- La3Sn4Bi (I4/mcm, No. 140): ML-r2SCAN meta-GGA lightness (L*) 76.9
- Ba2Ca6Ni (Fm-3m, No. 225): ML-r2SCAN meta-GGA lightness (L*) 80.8